Machine-learning estimates, not calculations

Within ML-estimated r²SCAN+rVV10, NbN (10-10) (P-6m2) deposited on ScNiSb (110) (F-43m) (remark: this method failed a lab check: work of separation) is found to have a work of separation W_sep of 1.91 J m-2. Within ML-estimated r²SCAN+rVV10, LaRu2 (110) (Fd-3m) deposited on ZrRh3 (110) (Pm-3m) is found to have a work of separation W_sep of 4.57 J m-2. Rb2TeCl6 (111) (Fm-3m) deposited on ThO2 (111) (Fm-3m) was studied in ML-estimated r²SCAN+rVV10, where its work of separation W_sep equals 0.49 J m-2. P6/mmm LaZn5(0001) on Pm-3m PrHg(110) was studied in ML-estimated r²SCAN+rVV10, where its work of separation W_sep equals 2.16 J m-2. Within ML-estimated r²SCAN+rVV10, PdAs2 (110) (Pa-3) deposited on SrZrO3 (110) (Pm-3m) (remark: this method failed a lab check: work of separation) is found to have a work of separation W_sep of 1.17 J m-2. P-3m1 Cs2PtC2(11-20) on R-3m B(01-12) was studied in ML-estimated r²SCAN+rVV10, where its work of separation W_sep equals 1.19 J m-2. Within ML-estimated r²SCAN+rVV10, Cs (110) (Im-3m) deposited on LaNi2 (110) (Fd-3m) is found to have a work of separation W_sep of 0.57 J m-2. Cu2MgSiSe4 (110) (Pmn21) deposited on AlGaN2 (110) (Pmc21) [wurtzite (10-10)] was studied in ML-estimated r²SCAN+rVV10, where its work of separation W_sep equals 0.91 J m-2. Within ML-estimated r²SCAN+rVV10, Ir (110) (Fm-3m) deposited on Ti6Ge5 (010) (Ibam) is found to have a work of separation W_sep of 5.7 J m-2. Within ML-estimated r²SCAN+rVV10, Ni (100) (Fm-3m) deposited on Cu2SiS3 (010) (Cc) (remark: this method failed a lab check: work of separation) is found to have a work of separation W_sep of 2.82 J m-2. Within ML-estimated r²SCAN+rVV10, CoAl (110) (Pm-3m) deposited on ZnGa2O4 (100) (Fd-3m) (remark: this method failed a lab check: work of separation) is found to have a work of separation W_sep of 2.41 J m-2. Within ML-estimated r²SCAN+rVV10, C (111) (Fd-3m) deposited on Sr3GaN3 (0001) (P63/m) is found to have a work of separation W_sep of 2.4 J m-2. Within ML-estimated r²SCAN+rVV10, P4/nmm CuMnAs(001) on C2/m Ni3Sn4(100) is found to have a work of separation W_sep of 2.86 J m-2. Within ML-estimated r²SCAN+rVV10, Co2MnSn (100) (Fm-3m) deposited on Cu (110) (Fm-3m) is found to have a work of separation W_sep of 3.63 J m-2. Within ML-estimated r²SCAN+rVV10, P63/mmc Os(10-11) on Pnma HfSi(210) is found to have a work of separation W_sep of 5.26 J m-2. Within ML-estimated r²SCAN+rVV10, MoGe2 (101) (Pnma) deposited on BiVO4 (010) (C2/c) (remark: this method failed a lab check: work of separation) is found to have a work of separation W_sep of 1.12 J m-2.